# Machine-learning estimates for materials that may not exist (not calculations)

AlF6LiRb2 (Fm-3m) by ML-r2SCAN -> hole mass 6.8 m_0
Ag5BiSe4 (Pmmn) by ML-r2SCAN -> hole mass 0.41 m_0
MgBe3Si3AgSb7 (C2/m) by ML-r²SCAN+rVV10 -> hole mass 0.268 m_0
Cl6KNa2Y (P21) by ML-r²SCAN+rVV10 -> hole mass 9.7 m_0
CdHgTe2 (P42/m) by ML-r²SCAN+rVV10 -> hole mass 0.76 m_0
Br6InSrY (P-31c) by ML-r²SCAN+rVV10 -> hole mass 0.81 m_0
Ag2Br4I2Ta (I4/mmm) by ML-r²SCAN+rVV10 -> hole mass 1.95 m_0
Ce2Cl2Ge (P-3m1) by ML-r²SCAN+rVV10 -> hole mass 10.4 m_0
B6O12Po (P212121), carriers: holes by ML-HSE06 with spin-orbit coupling where it matters, averaged at 300 K, over all directions -> HSE06 mean hole effective mass mh* 8.5 m_0
BeGeO4Sr (I-4) by ML-r2SCAN -> hole mass 4.4 m_0
La2SnGeI4O17 (P21/c) by ML-r²SCAN+rVV10 -> hole mass 5.9 m_0
H21IS3Si12Sn2 (P-1) by ML-r²SCAN+rVV10 -> hole mass 3.5 m_0
Cl3CoH3InSb2 (Pnma) by ML-r²SCAN+rVV10 -> hole mass 1.67 m_0
BeGeLi2O4 (I-4) by ML-r2SCAN -> hole mass 2.82 m_0
CaO2Sr (P63/mmc) by ML-r²SCAN+rVV10 -> hole mass 1.63 m_0
BaBi2O4 (Pc) by ML-r2SCAN -> hole mass 3.14 m_0